the Ti3Ga/InAlAs2 (001) interface was studied in ML-r²SCAN, where its interfacial energy γ equals 0.10 J m-2.
Within ML-r²SCAN, PdSn on SiGe(001) is found to have an interfacial energy γ of 0.76 J m-2.
Within ML-r²SCAN, the Sc3In/Ga2AsP (001) interface is found to have an interfacial energy γ of -1.66 J m-2.
Within ML-r²SCAN, the NiSb/BP (001) interface is found to have an interfacial energy γ of 1.12 J m-2.
Within ML-r²SCAN, Mo2C on InP(110) is found to have an interfacial energy γ of 1.45 J m-2.
the LaZn4/SiGe (110) interface was studied in ML-r²SCAN, where its interfacial energy γ equals 0.38 J m-2.
the Zr3Si2/Ga2AsP (110) interface was studied in ML-r²SCAN, where its interfacial energy γ equals 0.36 J m-2.
the WNi4/ZnS (001) interface was studied in ML-r²SCAN, where its interfacial energy γ equals 1.38 J m-2.
Within ML-r²SCAN, the CaSi2/AlGaN2 (000-1) interface is found to have an interfacial energy γ of 0.69 J m-2.
Within ML-r²SCAN, the La2Ni3/c-BN (110) interface is found to have an interfacial energy γ of 2.80 J m-2.
Within ML-r²SCAN, the Ni2B/In2AsP (110) interface is found to have an interfacial energy γ of 1.11 J m-2.
Within ML-r²SCAN, MoRh3 on c-BN(001) is found to have an interfacial energy γ of 4.36 J m-2.
Within ML-r²SCAN, the NiBi2/3C-SiC (001) interface is found to have an interfacial energy γ of 1.34 J m-2.
Within ML-r²SCAN, the Sc/c-BN (001) interface is found to have an interfacial energy γ of 0.18 J m-2.
the Nb3Ga/ZnTe (001) interface was studied in ML-r²SCAN, where its interfacial energy γ equals 0.76 J m-2.
Within ML-r²SCAN, the ZrIr2/6H-SiC (000-1) interface is found to have an interfacial energy γ of 1.21 J m-2.
Within ML-r²SCAN, the ScNi/SiGe (001) interface is found to have an interfacial energy γ of -0.54 J m-2.
the NbN/Ga2AsP (001) interface was studied in ML-r²SCAN, where its interfacial energy γ equals 0.63 J m-2.
Within ML-r²SCAN, ScAg on Ga2AsP(001) is found to have an interfacial energy γ of -1.02 J m-2.
Within ML-r²SCAN, the NiP3/Ge (111) interface is found to have an interfacial energy γ of 0.67 J m-2.
ScCu on O-terminated diamond(111) was studied in ML-r²SCAN, where its interfacial energy γ equals -6.88 J m-2.
Within ML-r²SCAN, the TiNi/CdSe (000-1) interface is found to have an interfacial energy γ of -0.21 J m-2.
Within ML-r²SCAN, the TiN/InAlAs2 (110) interface is found to have an interfacial energy γ of 1.79 J m-2.
the VPt/AlGaSb2 (001) interface was studied in ML-r²SCAN, where its interfacial energy γ equals 0.49 J m-2.